- tetragonal Ti2PbSrO6(110) (space group I4mm), from the bulk band edges: ML-HSE06 hybrid DFT E_vac − E_VBM 5.66 eV
- cubic gallium arsenide (GaAs) (space group F-43m), (110)-oriented surface, from the bulk band edges: ML-HSE06 hybrid DFT E_vac − E_VBM 5.30 eV
- tetragonal MoZnCa2O6(112) (space group I4/m), from the bulk band edges: ML-r2SCAN meta-GGA E_vac − E_VBM 6.86 eV
- Ti3WN6 (space group Cmc21), (021) surface, from the bulk band edges: ML-r2SCAN meta-GGA E_vac − E_VBM 6.14 eV
- SnSe (space group P63mc), (10-11) surface, from the bulk band edges: ML-HSE06 hybrid DFT E_vac − E_VBM 4.28 eV
- triclinic MgBaGe(010) (space group P1), from the bulk band edges: ML-HSE06 hybrid DFT E_vac − E_VBM 2.45 eV
- Tb3Cu3PdO12F2 (space group C2/c), (110) surface, from the bulk band edges: ML-HSE06 hybrid DFT (remark: 4f levels left out) E_vac − E_VBM 7.40 eV
- orthorhombic Zr5CaBa4O15(131) (space group Cmmm), from the bulk band edges: ML-HSE06 hybrid DFT E_vac − E_VBM 6.35 eV
- cubic BiIn3Ba2Te3S5(210) (space group P2_13), from the bulk band edges: ML-r²SCAN+rVV10 E_vac − E_VBM 5.76 eV
- Co2V2O7 (space group C2/m), (001) surface, from the bulk band edges: ML-r²SCAN+U E_vac − E_VBM 6.98 eV
- BaS (space group Cmc21), (010) surface, from the bulk band edges: ML-HSE06 hybrid DFT E_vac − E_VBM 4.77 eV
- tetragonal Ca3BN3(113) (space group P4/mmm), from the bulk band edges: ML-r2SCAN meta-GGA E_vac − E_VBM 2.14 eV
- rhombohedral YRb2SbS4(01-12) (space group R-3m), from the bulk band edges: ML-HSE06 hybrid DFT E_vac − E_VBM 4.14 eV
- monoclinic Mg2P2H5PdRh(010) (space group Cm), from the bulk band edges: ML-r2SCAN meta-GGA E_vac − E_VBM 4.96 eV
- tetragonal MnBaPF(100) (space group P4/nmm), from the bulk band edges: ML-r2SCAN meta-GGA E_vac − E_VBM 3.43 eV
- GaSbO2H2 (space group C2/c), (11-1) surface, from the bulk band edges: ML-HSE06 hybrid DFT E_vac − E_VBM 6.14 eV
- triclinic Cr5Co4O19(100) (space group P-1), from the bulk band edges: ML-r²SCAN+U E_vac − E_VBM 7.57 eV
- tetragonal ScCa3N3(110) (space group P4/mmm), from the bulk band edges: ML-r2SCAN meta-GGA E_vac − E_VBM 2.78 eV
- orthorhombic Ag2SrF4(011) (space group Cmmm), from the bulk band edges: ML-r2SCAN meta-GGA E_vac − E_VBM 6.01 eV
- Se8H4Y4O2Sn (space group C2221), (001) surface, from the bulk band edges: ML-r²SCAN+rVV10 E_vac − E_VBM 5.54 eV
- triclinic Sm2As4O9(001) (space group P-1), from the bulk band edges: ML-HSE06 hybrid DFT (remark: 4f levels left out) E_vac − E_VBM 6.37 eV
- Ba3Sn2O7 (space group I4/mmm), (001) surface, from the bulk band edges: ML-r2SCAN meta-GGA E_vac − E_VBM 4.07 eV
- triclinic MoHfO5(100) (space group P-1), from the bulk band edges: ML-HSE06 hybrid DFT E_vac − E_VBM 8.60 eV
- monoclinic C12H10CdO5S(10-2) (space group C2/c), from the bulk band edges: ML-HSE06 hybrid DFT E_vac − E_VBM 6.49 eV
- monoclinic Rh2MgTeO6(311) (space group C2/c), from the bulk band edges: ML-HSE06 hybrid DFT E_vac − E_VBM 6.16 eV
- tetragonal ordered Hg0.8Mg0.2S(310) (space group I-4m2), from the bulk band edges: ML-HSE06 hybrid DFT E_vac − E_VBM 6.22 eV
- monoclinic TiLiO2F(001) (space group C2/m), from the bulk band edges: ML-HSE06 hybrid DFT E_vac − E_VBM 8.02 eV
- CaSb3F15 (space group P212121), (100) surface, from the bulk band edges: ML-HSE06 hybrid DFT E_vac − E_VBM 10.11 eV
- monoclinic MoScO4F(010) (space group C2/m), from the bulk band edges: ML-r2SCAN meta-GGA E_vac − E_VBM 9.34 eV
- orthorhombic ZnSr2As2(130) (space group Cmc2_1), from the bulk band edges: ML-r²SCAN+rVV10 E_vac − E_VBM 3.16 eV
- PbSi2As2O8 (space group Pnma), (302) surface, from the bulk band edges: ML-HSE06 hybrid DFT E_vac − E_VBM 7.83 eV
- tetragonal Ti2CaRaO6(100) (space group I4mm), from the bulk band edges: ML-r2SCAN meta-GGA E_vac − E_VBM 6.05 eV